Machine-learning estimates, not calculations

{"formula": "alpha-aluminum(III) oxide", "sg": "R-3c, #167", "case": "Al self-interstitial paired with Cu at an interstitial site", "xc": "ML-hybrid DFT (HSE06)", "remark": "shallow levels aren't counted", "(4+/2+) charge transition level above the VBM [eV]": 5.06}
{"formula": "monoclinic zirconium(IV) oxide", "case": "Be substituting for Zr paired with Be substituting for Zr", "xc": "surrogate hybrid DFT (HSE06)", "remark": "shallow levels aren't counted", "(+/0) charge transition level above the VBM [eV]": 0.52}